Na<sub>2</sub>(CH<sub>3</sub>)<sub>8</sub>P<sub>3</sub>H<sub>3</sub> in P2<sub>1</sub>/m, No. 11 by ML-r²SCAN+rVV10 → effective mass of a hole (m*<sub>h</sub>) 5.5 m0